CaIn2S4 (Cccm), Mg on In's site
functional: ML-HSE06
remark: further charges may be stable
acceptor level (-/0) above E$_{v}$: 0.43 eV

a-Ge$_{11}$Sb$_{15}$Se$_{74}$ (at.%)
functional: ML-r2SCAN+D3
remark: a learned potential made the glass
energy of formation per atom: -0.09 eV atom⁻¹

IrSbSe$_{4}$ (C2/m, #12)
functional: ML-r2SCAN and r2SCAN+rVV10
static dielectric constant κ: 17.3

Y$_{2}$ZnHfO$_{6}$(111) slab (P2$_{1}$/c, #14), from the bulk band edges
functional: ML-r2SCAN
valence band maximum below the vacuum level: 6.63 eV

MgMnSe2 (P-3m1)
functional: ML-r2SCAN
valence-band hole effective mass: 0.81 m₀

AcRuO$_{3}$ (Pm$\bar{3}$m, #221)
functional: ML-r2SCAN
incompressibility: 204 GPa

CaTe$_{2}$O$_{5}$ (P2$_{1}$/c, #14), F$_{\mathrm{O}}$ center
functional: ML-r2SCAN with HSE06 band edges
remark: further charges may be stable
donor level (0/+) above E$_{v}$: 2.84 eV

zirconium diselenide monolayer contacted by iridium ditelluride
functional: ML-r2SCAN+rVV10
ideal work of separation (unrelaxed): 0.30 J/m²

monoclinic Na$_{3}$ScF$_{6}$, S$_{\mathrm{F}}$ center
functional: ML-DD-RSH-CAM
remark: further charges may be stable
acceptor level (-/0) above E$_{v}$: 7.68 eV

Cs$_{6}$Li$_{3}$Tl$_{3}$Cr$_{4}$F$_{24}$ (Fm$\bar{3}$m, #225)
functional: ML-r2SCAN+U
valence-band hole effective mass: 24.9 m₀

Ag alloyed with H (T = 900 K)
functional: ML-r2SCAN
grain boundary segregation free energy: 0.01 eV

GaTaO$_{4}$ (P2/c, #13), Cl$_{\mathrm{i}}$ center
functional: an ML model of the study of a defect (r2SCAN, against HSE06's band edges, with one trapped carrier's self-interaction removed)
remark: further charges may be stable
mid-gap defect formation energy in the most favourable chemical-potential limit: 6.66 eV

K$_{5}$Na$_{4}$LiGa$_{2}$Sn$_{2}$F$_{24}$ (R$\bar{3}$m, #166)
functional: ML-r2SCAN
ε$_{inf}$: 1.95

ordered Sc$_{0.2}$In$_{0.8}$N (P3m1, #156), neutral V$_{\mathrm{Sc}}$ center, Sc-rich conditions
functional: ML-r2SCAN
ΔE$_{f}$: 9.36 eV

Mg$_{2}$Pd$_{3}$Sn (P6$_{3}$/mmc, #194)
functional: ML-r2SCAN
ρ(300 K): 15.5 μΩ-cm

Ti (I41/amd), dilute Cu solute
functional: ML-r2SCAN
solution energy E$_{sol}$ (elemental solute reference): 0.23 eV